Estimated by a model fitted to DFT

When a film of ZnTe(110) (F-43m) on Zn2SnO4(100) (Imma) [spinel (110)] is calculated with ML-estimated r2SCAN+rVV10, the work of interfacial separation is 0.98 J/m².

When Cmcm YGe(111) on Pmc21 InGaN2(100) [wurtzite (11-20)] is calculated with ML-estimated r2SCAN+rVV10 (remark: this method failed a lab check: work of separation), the work of interfacial separation is 2.17 J/m².

We ran ML-estimated r2SCAN+rVV10 on a film of La2BiO2(103) (I4/mmm) on Au(110) (Fm-3m) and found that its work of interfacial separation is 1.52 J/m².

We ran ML-estimated r2SCAN+rVV10 on a film of LaNi2(110) (Fd-3m) on Fe(110) (Im-3m) and found that its work of interfacial separation is 3.37 J/m².

We ran ML-estimated r2SCAN+rVV10 on a film of CaBr2(010) (Pnnm) on Na3OCl(100) (Pm-3m) and found that its work of interfacial separation is 0.96 J/m².

When a film of Cu2ZnSnS4(100) (I-4) on CuBSe2(101) (I-42d) is calculated with ML-estimated r2SCAN+rVV10, the work of interfacial separation is 1.17 J/m².

When a film of BeO(0001)A (P63mc) on CaSnO3(0001) (R-3) is calculated with ML-estimated r2SCAN+rVV10, the work of interfacial separation is 2.71 J/m².

When a film of V3Ge(111) (Pm-3n) on Co(0001) (P63/mmc) is calculated with ML-estimated r2SCAN+rVV10, the work of interfacial separation is 4.33 J/m².

We ran ML-estimated r2SCAN+rVV10 on a film of PdSb2(100) (Pa-3) on SrNbO3(010) (Pnma) and found that its work of interfacial separation is 1.29 J/m².

We ran ML-estimated r2SCAN+rVV10 on P42/mnm TaO2(110) on Pm-3m BaSnO3(100) (remark: this method failed a lab check: work of separation) and found that its work of interfacial separation is 2.52 J/m².

We ran ML-estimated r2SCAN+rVV10 on Fm-3m PrN(100) on P63mc MgTe(10-10) and found that its work of interfacial separation is 0.62 J/m².

We ran ML-estimated r2SCAN+rVV10 on Pm-3m LaZn(100) on Fd-3m LaMg2(100) and found that its work of interfacial separation is 2.06 J/m².

When a film of Ti3AlC2(0001) (P63/mmc) on NbSi2(10-10) (P6222) is calculated with ML-estimated r2SCAN+rVV10, the work of interfacial separation is 4.15 J/m².

We ran ML-estimated r2SCAN+rVV10 on a film of PdCoO2(01-12) (R-3m) on TaS3(10-2) (P21/m) and found that its work of interfacial separation is 0.58 J/m².

When a film of TiC(100) (Fm-3m) on Cu2GeSe3(010) (Cc) is calculated with ML-estimated r2SCAN+rVV10 (remark: this method failed a lab check: work of separation), the work of interfacial separation is 1.04 J/m².

When a film of CoSn2(100) (I4/mcm) on Mo3Ge(110) (Pm-3n) is calculated with ML-estimated r2SCAN+rVV10, the work of interfacial separation is 3.98 J/m².

We ran ML-estimated r2SCAN+rVV10 on a film of NaH(100) (Fm-3m) on CaMg2Bi2(0001) (P-3m1) and found that its work of interfacial separation is 0.56 J/m².

When a film of Cu(100) (Fm-3m) on Cu6Sn5(001) (C2/c) is calculated with ML-estimated r2SCAN+rVV10, the work of interfacial separation is 2.58 J/m².

We ran ML-estimated r2SCAN+rVV10 on a film of HfSi(210) (Pnma) on CuTe(001) (Pmmn) and found that its work of interfacial separation is 0.76 J/m².

We ran ML-estimated r2SCAN+rVV10 on a film of SiO2(100) (P41212) on Al2TiO5(010) (Cmcm) and found that its work of interfacial separation is 1.95 J/m².

We ran ML-estimated r2SCAN+rVV10 on a film of Nb2B3(111) (Cmcm) on WSi2(110) (I4/mmm) and found that its work of interfacial separation is 3.59 J/m².

When CuZn(110) in contact with KBr(001) (rock salt type) is calculated with ML-estimated r2SCAN+rVV10 (remark: this method failed a lab check: a work of adhesion's change between two substrates), the work of separation (WoS) is 0.36 J/m².

We ran ML-estimated r2SCAN+rVV10 on P42/n Zr3Si(100) on R-3m RbLaO2(10-14) (remark: this method failed a lab check: work of separation) and found that its work of interfacial separation is 1.4 J/m².

We ran ML-estimated r2SCAN+rVV10 on Cmcm HfGe2(010) on Fdd2 PtF4(010) (remark: this method failed a lab check: work of separation) and found that its work of interfacial separation is 5.04 J/m².

We ran ML-estimated r2SCAN+rVV10 on a film of Rh(110) (Fm-3m) on InGaP2(100) (P-4m2) [zincblende (110)] (remark: this method failed a lab check: work of separation) and found that its work of interfacial separation is 3.37 J/m².

When a film of LaPt2(111) (Fd-3m) on Pt(100) (Fm-3m) is calculated with ML-estimated r2SCAN+rVV10, the work of interfacial separation is 4.36 J/m².

When a film of Hf3Al3C5(0001) (P63/mmc) on Zr3Te(101) (I-4) is calculated with ML-estimated r2SCAN+rVV10, the work of interfacial separation is 2.57 J/m².

We ran ML-estimated r2SCAN+rVV10 on a film of Ag2F(01-11) (P-3m1) on GdAlO3(100) (Pnma) (remark: this method failed a lab check: work of separation) and found that its work of interfacial separation is 1.93 J/m².

We ran ML-estimated r2SCAN+rVV10 on a film of LaOBr(001) (P4/nmm) on Ba2ZnO3(001) (C2/c) and found that its work of interfacial separation is 0.32 J/m².

When a film of NiGe(101) (Pnma) on LaZn(110) (Pm-3m) is calculated with ML-estimated r2SCAN+rVV10, the work of interfacial separation is 2.64 J/m².

We ran ML-estimated r2SCAN+rVV10 on a film of ScB2(10-11) (P6/mmm) on ScPt(110) (Pm-3m) and found that its work of interfacial separation is 3.33 J/m².

When Mg(0001) in contact with Pd2Si(10−11) (Fe2P type) is calculated with ML-estimated r2SCAN+rVV10 (remark: this method has passed no lab check, and failed one on pairs that react), the work of separation (WoS) is 2.37 J/m².